{"compound": "Sr3Mg2V2Sb2O19", "space_group": "Cm", "method": "ML-DFT (r2SCAN)", "C11 [GPa]": 119}
{"compound": "yttrium silver oxide YAgO2", "space_group": "#156", "method": "ML-DFT (r2SCAN)", "C11 [GPa]": 171}
{"compound": "Y-Ca-Ga compound YCa2Ga5", "space_group": "#71", "method": "ML-DFT (r2SCAN)", "C11 [GPa]": 112}
{"compound": "Ca-Sn compound Ca3Sn", "space_group": "#194", "method": "ML-DFT (r2SCAN)", "C11 [GPa]": 59}
{"compound": "Cr-Mo-Os-Pt compound Cr2Mo8OsPt9", "space_group": "#189", "method": "ML-DFT (r2SCAN)", "C11 [GPa]": 501}
{"compound": "scandium silver germanide Sc4Ag3Ge2", "space_group": "#164", "method": "ML-DFT (r2SCAN)", "C11 [GPa]": 153}
{"compound": "Sc2Ag4In", "space_group": "R-3m", "method": "ML-DFT (r2SCAN)", "C11 [GPa]": 138}
{"compound": "potassium chromium oxide K3Cr2O8", "space_group": "#166", "method": "ML-r2SCAN+U", "C11 [GPa]": 51}
{"compound": "Ca-Ti-Ag compound CaTiAg2", "space_group": "#123", "method": "ML-DFT (r2SCAN)", "C11 [GPa]": 89}
{"compound": "K2Nb2P2S11", "space_group": "P21/m", "method": "ML-r2SCAN+rVV10", "C11 [GPa]": 28}
{"compound": "As4 Ba2 Cu3 Ge1", "space_group": "#115", "method": "ML-DFT (r2SCAN)", "C11 [GPa]": 108}
{"compound": "Cu6AuPd", "space_group": "P-6m2", "method": "ML-DFT (r2SCAN)", "C11 [GPa]": 244}
{"compound": "chromium magnesium phosphide CrMg6P", "space_group": "#123", "method": "ML-DFT (r2SCAN)", "C11 [GPa]": 83}
{"compound": "platinum gallium silicide Pt5GaSi", "space_group": "#123", "method": "ML-DFT (r2SCAN)", "C11 [GPa]": 325}
{"compound": "barium iridium bromide Ba4IrBr3", "space_group": "#13", "method": "ML-r2SCAN+rVV10", "C11 [GPa]": 40}
{"compound": "TaTi2Cd2In5O16", "space_group": "Cmmm", "method": "ML-DFT (r2SCAN)", "C11 [GPa]": 314}
{"compound": "Zn3InAl3Sn2", "space_group": "P-62m", "method": "ML-DFT (r2SCAN)", "C11 [GPa]": 81}
{"compound": "LaGeNbO6", "space_group": "P312", "method": "ML-DFT (r2SCAN)", "C11 [GPa]": 275}
{"compound": "Be2 O15 Rh1 Se2 V3", "space_group": "#1", "method": "ML-DFT (r2SCAN)", "C11 [GPa]": 108}
{"compound": "lanthanum tin tantalum oxide La3Sn2TaO11", "space_group": "#26", "method": "ML-DFT (r2SCAN)", "C11 [GPa]": 258}
{"compound": "H22 O2 P2 Sc12 Te2", "space_group": "#5", "method": "ML-r2SCAN+rVV10", "C11 [GPa]": 149}
{"compound": "Sr2Cr3As2O2", "space_group": "I4/mmm", "method": "ML-DFT (r2SCAN)", "C11 [GPa]": 173}
{"compound": "Na2Cu5Ge4O14", "space_group": "P-1", "method": "ML-DFT (r2SCAN)", "C11 [GPa]": 137}
{"compound": "titanium tantalum boride Ti3TaB4", "space_group": "#38", "method": "ML-DFT (r2SCAN)", "C11 [GPa]": 517}